Estimated by a model fitted to DFT

Formula & Functional & Remark & Work of separation [J/m²] \\
\hline
Ag(110) [Fm-3m] grown on InSe(0001) [R3m] & surrogate r²SCAN+rVV10 & this method failed a lab check: work of separation & 0.6 \\
NiB(010) [Cmcm] grown on AgInSe2(110) [I-42d] & surrogate r²SCAN+rVV10 & this method failed a lab check: work of separation & 1 \\
Fm-3m AcH2(111) on Pm-3m LaPd3(100) & surrogate r²SCAN+rVV10 & - & 2.7 \\
Co(0001)/Mo5Si3(101) stack & surrogate r²SCAN+rVV10 & this method has passed no lab check, and failed one on pairs that react & 4.1 \\
Ni(110) [Fm-3m] grown on P2O5(100) [Pnma] & surrogate r²SCAN+rVV10 & this method failed a lab check: work of separation & 0.6 \\
La2O3(0001) [P-3m1] grown on CaGeN2(110) [I-42d] & surrogate r²SCAN+rVV10 & - & 1.4 \\
BaNiF6(10-10) [R-3m] grown on Ca2V2O7(101) [P-1] & surrogate r²SCAN+rVV10 & - & 0.8 \\
Zn(0001)/tetragonal zirconia-structured ZrO2(001) stack & surrogate r²SCAN+rVV10 & this method failed a lab check: a work of adhesion's change between two substrates & 0.5 \\
TaB2(10-11) [P6/mmm] grown on YF3(010) [Pnma] & surrogate r²SCAN+rVV10 & this method failed a lab check: work of separation & 0.6 \\
CuAlS2(110) [I-42d] grown on BaF2(111) [Fm-3m] & surrogate r²SCAN+rVV10 & - & 0.9 \\
P63/mmc Ta3AlC2(0001) on P4/mmm TlAlF4(001) & surrogate r²SCAN+rVV10 & this method failed a lab check: work of separation & 0.6 \\
HfMo2(100) [Fd-3m] grown on NdSF(001) [P4/nmm] & surrogate r²SCAN+rVV10 & this method failed a lab check: work of separation & 2.4 \\
TiGe2(111) [Fddd] grown on Ti3O(10-10) [P-31c] & surrogate r²SCAN+rVV10 & - & 3.2 \\
FePt(001) [P4/mmm] grown on Cu2ZnGeTe4(001) [I-4] & surrogate r²SCAN+rVV10 & this method failed a lab check: work of separation & 2.8 \\
TaP(001) [I41md] grown on Ag2BaSnSe4(001) [I222] & surrogate r²SCAN+rVV10 & this method failed a lab check: work of separation & 2.7 \\
Cs2PtCl6(110) [Fm-3m] grown on Cu2O(110) [Pn-3m] & surrogate r²SCAN+rVV10 & - & 0.5 \\
Pm-3m HoHg(100) on Fm-3m AgBr(100) & surrogate r²SCAN+rVV10 & this method failed a lab check: work of separation & 2.2 \\
ThN(100) [Fm-3m] grown on NiSb2(010) [Pnnm] & surrogate r²SCAN+rVV10 & - & 1.7 \\
SrHg(110) [Pm-3m] grown on AlInP2(112) [P-4m2] [zincblende (110)] & surrogate r²SCAN+rVV10 & this method failed a lab check: work of separation & 1.6 \\
Fm-3m RbBr(110) on Pbam PbZrO3(100) & surrogate r²SCAN+rVV10 & - & 0.4 \\
Pnnm CrB4(001) on R-3m CdCN2(01-12) & surrogate r²SCAN+rVV10 & this method failed a lab check: work of separation & 1.8 \\
IrGe(101) [Pnma] grown on BaMoO4(101) [I41/a] & surrogate r²SCAN+rVV10 & this method failed a lab check: work of separation & 0.5 \\
I41md TaP(103) on Fm-3m TaN(100) & surrogate r²SCAN+rVV10 & - & 2.4 \\
CrB(111) [Cmcm] grown on TaSb2(001) [C2/m] & surrogate r²SCAN+rVV10 & - & 3.6 \\
Hf5Al3N(0001) [P63/mcm] grown on Ti2O(0001) [P-3m1] & surrogate r²SCAN+rVV10 & - & 4.3 \\
P42/mnm IrO2(100) on Pm-3m BaMoO3(110) & surrogate r²SCAN+rVV10 & - & 2.6 \\
P-3m1 PdTe2(0001) on Fm-3m HoAs(100) & surrogate r²SCAN+rVV10 & - & 0.8 \\
MgAl2O4(100) [Fd-3m] grown on LiI(100) [Fm-3m] & surrogate r²SCAN+rVV10 & - & 1.2 \\
P-3m1 Ta2C(01-11) on Pm-3m Po(100) & surrogate r²SCAN+rVV10 & - & 1.6 \\
F-43m CdSe(111)A on R-3m TlBiTe2(0001) & surrogate r²SCAN+rVV10 & - & 0.4 \\
Au(111) [Fm-3m] grown on YCuO2(10-10) [P63/mmc] & surrogate r²SCAN+rVV10 & this method failed a lab check: work of separation & 1 \\
NiAl(111) [Pm-3m] grown on NiSb(10-10) [P63/mmc] & surrogate r²SCAN+rVV10 & - & 2 \\